Estimated by a model fitted to DFT

compound  functional  remark  W$_{sep}$ [J m-2]
Pnma MoGe2(001) on Fm-3m ErSb(100)  estimated r²SCAN+rVV10  -  1.81
Cmcm zirconium monosilicide (010)/C2/m Ni$_{3}$Sn$_{4}$(001) interface  estimated r²SCAN+rVV10  -  2.25
R-3m Ca$_{2}$Pt$_{3}$O$_{8}$(0001)/P6$_{3}$/mmc indium monoselenide (0001) interface  estimated r²SCAN+rVV10  -  0.44
Pmmn Ag$_{3}$Sn(021)/P4/mbm Ta$_{3}$B$_{2}$(110) interface  estimated r²SCAN+rVV10  -  3
Pm-3m TiRu(110)/Pm-3m PaIr$_{3}$(100) interface  estimated r²SCAN+rVV10  -  5.3
I4/m Nb5Se4(110) on I4/mmm SrGa4(103)  estimated r²SCAN+rVV10  -  1.04
C2/c BiO2(100) on I4/mmm BaO2(001)  estimated r²SCAN+rVV10  -  0.58
Fd-3m MgCu$_{2}$(111)/P4$_{2}$/mnm manganese(II) fluoride (100) interface  estimated r²SCAN+rVV10  this method failed a lab check: work of separation  1.33
Pm-3m Ti3AlN(100) on Pbcm CaNb2O4(100)  estimated r²SCAN+rVV10  this method failed a lab check: work of separation  1.84
Pmmn copper monotelluride (001)/I4/mmm Gd$_{2}$BiO$_{2}$(001) interface  estimated r²SCAN+rVV10  -  2.01
P6$_{3}$/mmc rhenium(0001)/P3$_{1}$21 bismuth phosphate (10-10) interface  estimated r²SCAN+rVV10  this method failed a lab check: work of separation  1.11
P6/mmm LaCu$_{2}$(10-10)/Fddd scandium(III) telluride (001) interface  estimated r²SCAN+rVV10  this method failed a lab check: work of separation  1.45
P-43m Cu3NbS4(100) on Cmc21 Bi2GeO5(100)  estimated r²SCAN+rVV10  -  0.63
P4/mmm NbIr(100)/Fd-3m germanium(100) interface  estimated r²SCAN+rVV10  this method failed a lab check: work of separation  3.34
Fd-3m LaRh$_{2}$(100)/Fm-3m palladium(110) interface  estimated r²SCAN+rVV10  -  4.02
P-62m Pd$_{2}$Ge(10-10)/P-6m2 molybdenum phosphide (0001) interface  estimated r²SCAN+rVV10  -  4.03
R-3m RbTmO$_{2}$(0001)/P4/nmm BaZrN$_{2}$(001) interface  estimated r²SCAN+rVV10  -  0.36
R-3 calcium stannate (01-12)/I-42d CuBS$_{2}$(101) interface  estimated r²SCAN+rVV10  -  0.85
P6322 Ni3N(0001) on Pnma SnSe(100)  estimated r²SCAN+rVV10  this method failed a lab check: work of separation  1.81
P63/mmc ScAl3C3(0001) on P-6m2 GaSe(0001)  estimated r²SCAN+rVV10  -  0.88
Pa-3 zinc diselenide (100)/P4$_{2}$/mnm iron trigallide (001) interface  estimated r²SCAN+rVV10  -  2.35
R-3c titanium(III) oxide (11-20)/Pbam Y$_{4}$C$_{5}$(010) interface  estimated r²SCAN+rVV10  -  2.02
Fm-3m gold(100)/Pnma SrNbO$_{3}$(101) interface  estimated r²SCAN+rVV10  -  2.03
P4$_{2}$/mnm magnesium fluoride (110)/P3m1 CuScS$_{2}$(11-20) interface  estimated r²SCAN+rVV10  -  1.06
Fm-3m magnesium silicide (110)/Pca2$_{1}$ hafnium oxide (110) interface  estimated r²SCAN+rVV10  -  1.45
Fd-3m SrPd$_{2}$(100)/I-4 CZTS(001) interface  estimated r²SCAN+rVV10  this method failed a lab check: work of separation  2.79
Fm-3m ThGe(100) on P-4m2 CdZnTe2(100) [zincblende (110)]  estimated r²SCAN+rVV10  this method failed a lab check: work of separation  1.04
Pm-3m TbZn(110)/Fm-3m lead(100) interface  estimated r²SCAN+rVV10  -  1.6
Fm-3m aluminum(100)/Pnma lanthanum indate (100) interface  estimated r²SCAN+rVV10  this method failed a lab check: work of separation  1.9
Pm-3m ZrRu(111)/Fd-3m ZrW$_{2}$(111) interface  estimated r²SCAN+rVV10  -  5.07
Pnnm nickel diantimonide (010)/Im-3m tungsten(100) interface  estimated r²SCAN+rVV10  -  3.15
R-3m RbDyO2(10-14) on F-43m BeS(110)  estimated r²SCAN+rVV10  -  0.87